# Estimates from a network trained on simulations for materials that may not exist

crystal	space group	functional	index of refraction
TlNa2BO3	Pmmn	ML-r2SCAN	1.84
Sc3NF6	Pbcm	ML-r2SCAN	1.78
Be2CdCoSe4	P-43m	ML-r2SCAN	2.57
Pb4TiO6	Cc	ML-r2SCAN	2.27
K3BiS3	P-31m	ML-r²SCAN, of the electrons alone, at long wavelengths	2.03
Ba2LaSbO6	Fm-3m	ML-r²SCANh, of the electrons alone, at long wavelengths	1.96
sodium hyperoxide	Pbca	ML-HSE06	1.528
AgScO2	I41/amd	ML-r2SCAN	2.36
Li3Ge2AuS5	P-1	ML-HSE06	2.24
CaVO4I	C2/m	ML-r2SCAN	1.98
RbY2Cr3As3O18	P-1	ML-HSE06	1.84
CsBePO4	Pna21	ML-r²SCAN, of the electrons alone, at long wavelengths	1.613
K7NaCr8O16	R-3m	ML-HSE06	1.97
CaAl2Si6Se16	P1	ML-HSE06	2.29
Zr2Fe3As2	R3m	ML-r2SCAN	4.95
strontium sulphate	P6422	ML-HSE06, on the structure from r²SCAN, of the electrons alone, at long wavelengths	1.501
Mg3Se2S	Cc	ML-HSE06	2.02
RbHgF3	Pm-3m	ML-r2SCAN	1.645
Ni7Ti9O24	P1	ML-HSE06	2.33
CaSnN2	Pbca	ML-r2SCAN	2.46
Be3Zn3InTe7As	P1	ML-r²SCAN and r²SCAN+rVV10	2.93
InGe7F32	I-43m	ML-PBEsol+U	1.433
CuScS2	Pnma	ML-r²SCAN and PBEsol+U	3.16
LiLu3V2O10	P21/c	ML-HSE06	1.91
La2(CN2)3	R-3c	ML-HSE06	1.83
SrNbF7	P21/m	ML-r²SCAN, of the electrons alone, at long wavelengths	1.582
Ba2Sr4Hf2SnO12	P-1	ML-r²SCAN, of the electrons alone, at long wavelengths	1.98
BaBeB2O5	P63/m	ML-r2SCAN	1.70
Ti2Fe3As2	R3m	ML-r2SCAN	5.10
CuFeSeS	I212121	ML-HSE06	3.25
KHo2CuO4	P-3m1	ML-HSE06	1.89
ScGeTaS6	P42nm	ML-HSE06	2.83